# Output of a DFT surrogate for real and hypothetical materials (not simulated directly)

Bi4O4Se3 (Amm2, no. 38), F-for-O substitution (F_O)
functional: an ML model of the study of a defect (r2SCAN, against HSE06's band edges)
remark: further charges may be stable
mid-gap defect formation energy in the most favourable chemical-potential limit: 0.4 eV

SiO2/HfO2 (amorphous, dipole layer: Sm oxide)
functional: ML-DFT-r2SCAN
remark: a learned potential made the glass; this method failed a lab check; the HfO2 is largely crystalline
threshold voltage shift ΔV_th: -0.49 V

LiFe7H3 (P3m1)
functional: ML-DFT-r2SCAN
predicted band gap E_g: 0.0 eV

non-crystalline YZnOx (Y:Zn = 91:9)
functional: ML-r2SCAN with HSE06's shift
remark: a learned potential made the glass; this method failed a lab check
predicted Tauc band gap: 4.9 eV

scandium niobate (P2/c, no. 13), N-for-O substitution (N_O), in the growth that favours it most
functional: ML-r2SCAN with HSE06 band edges
remark: further charges may be stable
midgap formation energy: 2.1 eV

gadolinium chromate(V) (I4122, no. 98)
functional: ML-r2SCAN+U and HSE06
ε(0): 13

amorphous SiO2 with a Co3Y overlayer
functional: ML-DFT-r2SCAN
remark: a learned potential made the glass
W_sep (unrelaxed): 2.2 J m-2

amorphous Si57Al32B11 oxynitride with 33% N
functional: ML-r2SCAN with HSE06's shift
remark: a learned potential made the glass; this method failed a lab check
predicted Tauc band gap: 5.5 eV